Estimates for ideal, clean interfaces

## film of Mn₂Au(110) on cubic CdS(111)A
ML-estimated r²SCAN+rVV10 results
remark: this method failed a lab check: work of separation
interface separation energy: 1.21 J/m^2

## Fm-3m YP(100) on Fm-3m ScSe(100)
ML-estimated r²SCAN+rVV10 results
interface separation energy: 1.49 J/m^2

## film of Ti₂GaN(0001) on AlSb(111)A
ML-estimated r²SCAN+rVV10 results
remark: this method failed a lab check: work of separation
interface separation energy: 3.06 J/m^2

## film of CeO₂(110) on CuGaS₂(101)
ML-estimated r²SCAN+rVV10 results
interface separation energy: 0.84 J/m^2